ML-r²SCAN+rVV10 predicts that glassy germanium-arsenic-selenium (23 at.% Ge, 10 at.% As and 67 at.% Se) (remark: a learned potential made the glass) has a Young's modulus of elasticity of 14.3 GPa.
ML-DFT-r2SCAN predicts that Y$_{2}$Rh$_{5}$AlGe$_{2}$ in No. 127 has an unscreened plasma frequency of 3.58 eV.
ML-DFT-r2SCAN gives Ti$_{3}$SbN(100) in No. 221 an electron work function of 3.41 eV.
an ML model of a dielectric-dependent hybrid+SOC gives the β-Ga$_{2}$O$_{3}$–β-Al$_{1.25}$In$_{0.5}$Ga$_{0.25}$O$_{3}$ heterointerface on a ($\bar{2}$01) β-Al$_{0.5}$In$_{0.5}$GaO$_{3}$ substrate (remark: this method failed a lab check) a hole barrier from the first layer into the second layer of 0.05 eV.
ML-DFT-HSE06 gives MgGa$_{2}$GeS$_{6}$(100) in No. 2 (from the bulk band edges) an IP of 7.09 eV.
ML-r²SCAN+rVV10 predicts that glassy Ta$_{25.9}$Si$_{8.6}$O$_{32.8}$N$_{32.8}$ (remark: a learned potential made the glass) has a Young's modulus of elasticity of 137 GPa.
ML-DFT-r2SCAN predicts that amorphous Mg46Si39Sr15 oxide (remark: a learned potential made the glass) has an E$_{form}$ of -3.02 eV/atom.
an ML model of a learned potential gives glassy germanium-arsenic-sulfur (34 at.% Ge, 21 at.% As and 45 at.% S) a density ρ of 3.52 g/cm³.
ML-r²SCAN+rVV10 gives SiAuSeS in No. 22 an electron effective mass m* of 0.49 m_e.
ML-DFT-r2SCAN gives BaHg$_{2}$O$_{2}$Br$_{2}$ in No. 127 (T/K = 300) a lattice thermal conductivity without isotope scattering of 0.95 W/m·K.
ML-DFT-r2SCAN gives LaGd$_{3}$V$_{4}$O$_{16}$ in No. 21 an electron effective mass m* of 1.36 m_e.
ML-r²SCAN+rVV10 gives the ScAl$_{3}$ (100) [Pm$\bar{3}$m]/CeO$_{2}$ (110) [Fm$\bar{3}$m] interface (remark: this method failed a lab check) an interfacial work of separation of 2.35 J m⁻².
ML-r²SCAN+rVV10 predicts that the (110) surface of Y3PtSn in Pnma has an electron work function of 3.41 eV.
ML-r²SCAN+rVV10 predicts that BAlS$_{3}$(110) in No. 8 has a surface energy per unit area of 0.35 J m⁻².
ML-DFT-HSE06 gives the (001) surface of Ra2BiAlS5 in P1 (from the bulk band edges) an IP of 5.41 eV.
ML-r²SCAN with HSE06 band edges gives the point defect $\mathrm{P_{Se}}$ in AgScSe$_{2}$ in No. 164 (remark: further charges may be stable) a transition level ε(0/1−) measured from the VBM of 0.04 eV.